Properties predicted by machine learning for materials that may not exist (not first-principles results).

Crystal	Space group	System	Method	Remark	Result
tetragonal CNiPdSc2	P4/mmm	(110) surface plane	ML-r²SCAN	-	work function 3.3 eV
trigonal Mn8Mo3Nb	P3m1	-	ML-r²SCAN	-	energy of formation 0.1 eV/atom
monoclinic Ca2HfIrO6	C2/m	-	ML-r²SCAN	-	estimated band gap 0.0 eV
cubic BaSe(100) on zircon-type HfSiO4(100), coincidence cell 3	-	-	ML-r²SCAN+rVV10 with HSE06 band edges	-	valence offset (film less substrate) 3.4 eV
triclinic Ga10Ge2Pb4Pt6Tl5	P-1	-	ML-r²SCAN	-	plasma frequency 3.5 eV
tetragonal ZnGa2Se4(100) on orthorhombic BaTiO3(100)	-	-	ML-r²SCAN+rVV10 with HSE06 band edges	-	valence offset (film less substrate) -0.3 eV
amorphous SiGaWInOx (Si:Ga:W:In = 55:29:11:5)	-	-	ML-r²SCAN+rVV10	a learned potential made the glass	formation energy -2.5 eV/atom
hexagonal indium phosphide (InP)	P63mc	Se-for-P substitution	an ML model of the study of a defect (r²SCAN, against HSE06's band edges)	further charges may be stable	defect's formation energy in mid-gap, under the growth that favours it -0.1 eV
SmNiBi	F-43m	-	ML-r²SCAN	-	energy of formation -0.8 eV/atom
amorphous Co81Sc19	-	-	ML-r²SCAN	a learned potential made the glass	formation energy 0.0 eV/atom
triclinic BiIn3Nb4O48P8S4	P1	-	ML-r²SCANh	-	estimated band gap 3.8 eV
tetragonal BaCd4Pt2	P42/mnm	-	ML-r²SCAN	-	plasma frequency 4.6 eV